Values estimated by a neural network for real and hypothetical materials

[ML-DFT (r2SCAN)] Pd5TlGa (space group P4/mmm), (001) surface: r2SCAN-calculated sulfur adsorption energy ΔE_S = -1.6 eV
[ML-DFT (r2SCAN)] Ti(SbO4)Cl (space group C2/m): electronic dielectric constant = 4.4
[ML-hybrid DFT (HSE06)] Na3Sr2OsO6 (space group P2_1/c, monoclinic): predicted band-gap energy = 2.9 eV
[ML-r2SCAN+rVV10] Fm-3m NaCl(100) on P213 RuSi(100) (remark: this method failed a lab check): W_sep = 0.6 J m-2
[ML-DFT (r2SCAN)] Sc4HfP5 (space group C2/m, monoclinic): incompressibility = 112 GPa
[ML-DFT (r2SCAN)] Dy2Cd7 (space group P-3m1, trigonal), neutral Cd vacancy (VCd), Cd-rich: E_form = 0.7 eV
[ML-r2SCAN+U] Cs8Fe8SnSi15O48 (space group P1, triclinic): modulus of rigidity = 20 GPa
[ML-r2SCAN+rVV10] Si2SbAsS4 (space group P21/c): κ_L (avg., isotopically pure, 300 K, r2SCAN-BTE) = 2.3 W m⁻¹ K⁻¹
[ML-DFT (r2SCAN)] IrLaCuAg (space group F-43m): ω_p = 4.0 eV
[ML-r2SCAN with HSE06 band edges] K2MgH4 (space group I4/mmm, tetragonal), Ba dopant on a K site (BaK) (remark: further charges may be stable): donor level (+1/0) above E_v = 4.3 eV
[ML-HSE06 with spin–orbit coupling] ZnTe0.4375Se0.5625/GaP0.0625As0.9375 heterostructure, strained to In0.1875Ga0.8125As (110) (remark: this method failed a lab check): conduction band offset E_c(GaAs0.9375P0.0625) − E_c(ZnSe0.5625Te0.4375) = -0.5 eV
[ML-hybrid DFT (HSE06)] Cu2NbSe4 (space group P-42m, tetragonal): predicted band-gap energy = 0.0 eV
[ML-DFT (r2SCAN)] BAs(110) covered by ScGa2: specific interfacial energy = 0.6 J m-2
[ML-DFT (r2SCAN)] LaPd6YSe4S4 (space group P23, cubic): predicted band-gap energy = 0.0 eV
[ML-r2SCAN+rVV10] SrScAlGeTeS4 (space group P1, triclinic): effective mass of a hole (m*_h) = 1.0 m_e
[ML-DFT (r2SCAN)] Zr4Te8F(11-20) slab (space group P3m1, trigonal): electron work function = 4.8 eV
[ML-hybrid DFT (HSE06)] Ba2Zn3Cu3Cl2O7 (space group C2/c, monoclinic): electronic dielectric constant = 3.8
[ML-DFT (r2SCAN)] BaNd8Nb2Se6O12(111) slab (space group P1, triclinic) (remark: 4f levels left out): ionization potential = 4.8 eV
[ML-HSE06 with spin–orbit coupling] Ga0.3125Al0.6875N/Ga0.8125In0.1875N heterostructure, strained to GaN (0001) (remark: this method failed a lab check): valence band offset E_v(Al0.6875Ga0.3125N) − E_v(In0.1875Ga0.8125N) = -0.6 eV
[ML-DFT (r2SCAN)] Ru (space group P63/mmc), dilute W solute: enthalpy of solution from the pure element = -0.2 eV
[ML-DFT (r2SCAN)] La2NiAl(11-26) slab (space group R3m, rhombohedral): r2SCAN-calculated hydrogen adsorption energy ΔE_H = -0.9 eV
[ML-DFT (r2SCAN)] Zr2NiP (space group P2_1/m, monoclinic), neutral Zr vacancy (VZr), Zr-rich: E_form = 3.9 eV
[ML-DFT (r2SCAN)] ZrCu6Ge2O12 (space group P2_1/m, monoclinic): orientation-averaged linear expansion coefficient α(300 K) = 8 10⁻⁶/K
[ML-DFT (r2SCAN)] Hf4CN3(001) slab (space group I4/mmm, tetragonal): γ_surf = 1.8 J m-2